ML-r2SCAN+rVV10 with HSE06 band edges predicts that RbTmO2(0001) on a TiS2(0001) substrate (remark: 4f levels left out) has a valence band step from TiS2 to RbTmO2 of -0.24 eV.